{"formula": "H4 N2 Na1 Rb1", "sg": "I4/mmm, #139", "xc": "ML-r2SCAN+rVV10", "electron effective mass m* [m_0]": 0.43}